Predictions of a model fitted to DFT for real and hypothetical materials (not simulated directly):

orthorhombic Tm3Ru (Cmcm) by ML-r2SCAN meta-GGA -> density 10.0 g/cm³
orthorhombic Cu3Ge2 (Cmcm) by ML-r2SCAN meta-GGA -> predicted band gap with spin-orbit coupling 0.00 eV